# Machine-learning estimates

crystal & symmetry & theory & surface energy [J/m²] \\
\hline
Na₂Ho₂Cd₅Se₈O(0001) & No. 156 & ML-r2SCAN & 0.37 \\
K₂BaCeF₈(101) & No. 119 & ML-r2SCAN & 0.35 \\